Machine-learning estimates, not calculations

[surrogate r2SCAN+rVV10] tetragonal Ca4As2O(001)/monoclinic ZnV2O6(001) interface: work of separation = 1.39 J/m²